# Properties predicted by machine learning for real and hypothetical materials (not calculations)

Q: What does ML-r2SCAN give for Ag3AuS2 (space group R32)?
A: The stiffness coefficient c13 is 46 GPa.

Task: estimate the ML-r2SCAN result for Ni₅ZnC₂ (space group Immm).
Answer: stiffness coefficient c13 146 GPa

Task: estimate the ML-r2SCAN result for VCoPd₂ (space group Amm2).
Answer: stiffness coefficient c13 119 GPa

Task: estimate the ML-r2SCAN result for Ca2Cu3Ga (space group Cm).
Answer: stiffness coefficient c13 41 GPa

Q: What does ML-r2SCAN give for Y₂HfO₅ (space group C2/c)?
A: The stiffness coefficient c13 is 102 GPa.

Q: What does ML-r2SCAN give for YIrPtGe₂ (space group P4/nmm)?
A: The stiffness coefficient c13 is 134 GPa.

Q: What does ML-r2SCAN give for Ga₄RhS₈ (space group C2/m)?
A: The stiffness coefficient c13 is 31 GPa.

Task: estimate the ML-r2SCAN result for MgRu₃Si₂ (space group P6/mmm).
Answer: stiffness coefficient c13 125 GPa

Q: What does ML-r2SCAN give for Mg₂Zn₂₁Pd₅Au₁₆ (space group R3)?
A: The stiffness coefficient c13 is 102 GPa.

Task: estimate the ML-r2SCAN+rVV10 result for C₉F₁₄N₄O (space group P-1).
Answer: stiffness coefficient c13 10 GPa

Task: estimate the ML-r2SCAN result for Ca3RuAg2 (space group Cmmm).
Answer: stiffness coefficient c13 37 GPa

Task: estimate the ML-r2SCAN result for Er₄Rh₃Ga (space group Pmm2).
Answer: stiffness coefficient c13 80 GPa

Q: What does ML-r2SCAN give for Ca₃LaGa₂ (space group Pmc2₁)?
A: The stiffness coefficient c13 is 22 GPa.

Q: What does ML-r2SCAN+rVV10 give for SrLaNi₃ (space group P3m1)?
A: The stiffness coefficient c13 is 17 GPa.

Task: estimate the ML-r2SCAN result for RhP₂O₆ (space group C2/m).
Answer: stiffness coefficient c13 37 GPa

Q: What does ML-r2SCAN+rVV10 give for GaScTe₃ (space group Pnma)?
A: The stiffness coefficient c13 is 16 GPa.

Task: estimate the ML-r2SCAN result for CeScNi (space group P4/nmm).
Answer: stiffness coefficient c13 54 GPa

Q: What does ML-r2SCAN give for Zr₂SiAs₃ (space group P-4m2)?
A: The stiffness coefficient c13 is 62 GPa.

Q: What does ML-r2SCAN give for Rh4CuIn (space group I422)?
A: The stiffness coefficient c13 is 166 GPa.

Q: What does ML-r2SCAN give for SrMgPt₂Bi (space group I-4m2)?
A: The stiffness coefficient c13 is 69 GPa.

Q: What does ML-r2SCAN+rVV10 give for Nd₂Ti₂O₅Se₂ (space group I4/mmm)?
A: The stiffness coefficient c13 is 59 GPa.

Task: estimate the ML-r2SCAN result for Sc₅InRh₆ (space group P-31m).
Answer: stiffness coefficient c13 105 GPa

Task: estimate the ML-r2SCAN+rVV10 result for Cd2MnSnTe4 (space group I-42m).
Answer: stiffness coefficient c13 33 GPa

Q: What does ML-r2SCAN+rVV10 give for ordered Zr₀.₆Ti₀.₄CdSe₃ (space group P2₁/m)?
A: The stiffness coefficient c13 is 32 GPa.

Q: What does ML-r2SCAN+U give for Zn2Al2O7 (space group C2/c)?
A: The stiffness coefficient c13 is 78 GPa.

Task: estimate the ML-r2SCAN result for CaCd2In5 (space group I4/mmm).
Answer: stiffness coefficient c13 36 GPa

Task: estimate the ML-r2SCAN result for Mg₅Ti (space group Pmma).
Answer: stiffness coefficient c13 28 GPa

Q: What does ML-r2SCAN give for Si2As (space group Pnma)?
A: The stiffness coefficient c13 is 14 GPa.

Task: estimate the ML-r2SCAN result for Sr2Ag(VO4)2 (space group C2/m).
Answer: stiffness coefficient c13 54 GPa

Q: What does ML-r2SCAN give for NiZr₃Al (space group Cmcm)?
A: The stiffness coefficient c13 is 78 GPa.

Q: What does ML-r2SCAN give for ScAuAl₆ (space group P-3m1)?
A: The stiffness coefficient c13 is 64 GPa.

Task: estimate the ML-r2SCAN result for La12Al7InGa16 (space group Pnma).
Answer: stiffness coefficient c13 37 GPa